These calculated values have been blurred a little, so none is exact.

At the approximate HSE06 level, the charge-state transition level (-/2-) referenced to the VBM for V(Al)–H(i) in θ-alumina is about 2.1 eV.
If approximate r2SCAN is used for Re(W)–V(S) in 2H-tungsten disulfide (P6_3/mmc, no. 194), the resulting charge-state transition level (+/0) referenced to the VBM is about -0.3 eV.
Approximate r2SCAN predicts the charge-state transition level (3+/2+) referenced to the VBM for Hf(Si)–S(O) in alpha-quartz silica (remark: Hf_Si–S_O(+3) may not be converged; the host may rearrange around Hf_Si–S_O(+2)) to be about 0.2 eV.
Approximate HSE06 | Al(Ge)–F(O) in hexagonal germanium dioxide (remark: Al_Ge–F_O(-2) is lower with its parts further apart) | charge-state transition level (0/2-) referenced to the VBM | 5.52 eV
Approximate HSE06 | Ca(Ga)–Zn(Ga) in monoclinic gallium oxide (remark: the host may rearrange around Ca_Ga–Zn_Ga(+1)) | charge-state transition level (+/0) referenced to the VBM | 0.60 eV
Approximate HSE06 predicts the charge-state transition level (0/-) referenced to the VBM for Ga(Si)–Ni(i) in c-silicon to be about 0.16 eV.
Approximate r2SCAN | P(Si)–Ti(Si) in beta-silicon nitride (remark: some electrons of P_Si–Ti_Si(-4) may be the host's own; P_Si–Ti_Si(-4) may not be converged; some electrons of P_Si–Ti_Si(-5) may be the host's own; P_Si–Ti_Si(-5) may not be converged) | charge-state transition level (4-/5-) referenced to the VBM | about 4.93 eV
Approximate PBE0 charge-state transition level (+/0) referenced to the VBM for Si(Hf)–O(i) in monoclinic hafnium oxide: 1.20 eV.
The charge-state transition level (+/0) referenced to the VBM for C on Ga's site next to a vacancy of Ga in wurtzite GaN (P63mc), according to approximate HSE06, is 0.6 eV.
Approximate r2SCAN charge-state transition level (0/-) referenced to the VBM for Zn(Si)–F(i) in diamond cubic silicon: about 0.38 eV.
Applied to Hf on Y's site next to a vacancy of O in cubic Y2O3 (Ia-3), approximate r2SCAN gives the charge-state transition level (2+/+) referenced to the VBM as 2.75 eV.
Approximate PBE0 charge-state transition level (2+/+) referenced to the VBM for N(O)–Cu(i) in α-quartz silica (P3_221, no. 154): about 0.91 eV.
The approximate PBE0 prediction for the charge-state transition level (2-/3-) referenced to the VBM of Si on Al's site in alpha-Al2O3 (R-3c) (remark: some electrons of Si_Al(-2) may be the host's own; some electrons of Si_Al(-3) may be the host's own) is about 8.03 eV.
In the case of the point defect Si(B) in h-boron nitride, the charge-state transition level (+/0) referenced to the VBM from approximate PBE0 is 3.6 eV.
The approximate HSE06 value of the charge-state transition level (2+/+) referenced to the VBM for C(Ga)–Fe(Ga) in wurtzite gallium nitride (P6_3mc, no. 186) is 0.11 eV.
